Estimates, from a fitted model

# ML-estimated Poisson's ratio; ML-estimated thermal conductivity [W m⁻¹ K⁻¹]
Sn6C3N2 is 0.30 12.2
Sr0.1Ca0.9Fe2As2 is 0.32 2.78
La21Ru25 is 0.38 8.5
AlAg3F6 is 0.37 1.02
Sb1.99Hg3S0.01 (P-3m1) is 0.39 4.35